Rough figures, taken from calculations and perturbed at random.

If approximate r²SCAN+rVV10 with HSE06 band edges is used for monolayer WS2 on WSi2(110) (remark: this method failed a lab check: a barrier's change between two contacts, against spectra), the resulting p-type Schottky barrier is about 1.70 eV.
The approximate r²SCAN+rVV10 with HSE06 band edges value of the p-type Schottky barrier for I-42m Ag2BaGeS4 (110) contacted by P6/mmm YCo5 (10-10) (remark: this method failed a lab check: a barrier's change between two metals on one substrate) is 1.14 eV.
For VSn2 on diamond (100) (remark: this method failed its lab check), we find the approximate r²SCAN with HSE06 band edges p-type Schottky barrier to be about 1.4 eV.
For HfOs on InGaP2 (001) (remark: this method failed its lab check), the p-type Schottky barrier expected from approximate r²SCAN with HSE06 band edges is 1.2 eV.
Within the approximate r²SCAN with HSE06 band edges approximation, the p-type Schottky barrier for TaGe2 on ZnTe(110) (remark: this method failed a lab check: a barrier's change between two contacts on one III–V crystal; this method failed a lab check: a barrier's change between two nitrides or other such compounds on Si or Ge) takes the value 0.75 eV.
This section concerns R-3m RbTmS2 (10-11) contacted by Fd-3m LaRh2 (110) (remark: this method failed a lab check: a barrier's change between two metals on one substrate; 4f levels left out), whose p-type Schottky barrier in approximate r²SCAN+rVV10 with HSE06 band edges is about 2.75 eV.
In the approximate r²SCAN+rVV10 with HSE06 band edges description of I4/mcm SrS2 (001) contacted by P6/mmm ZrB2 (10-11) (remark: this method failed a lab check: a barrier's change between two metals on one substrate), the p-type Schottky barrier is about 1.11 eV.
As for ScPd2Ga on AlN (10-10) (remark: this method failed its lab check), the p-type Schottky barrier with approximate r²SCAN with HSE06 band edges comes out at about 3.7 eV.
